Estimates for ideal, clean interfaces

Calculations on R-3m SrSn2As2(0001) on I41/amd CaCrO4(100) with ML-predicted r2SCAN+rVV10 (remark: this method failed a lab check: work of separation) yield a separation work of 0.39 J m⁻².

With ML-predicted r2SCAN+rVV10, we obtain for tetragonal SrS$_{2}$(001)/orthorhombic BaCeO$_{3}$(001) a separation work of 1.03 J m⁻².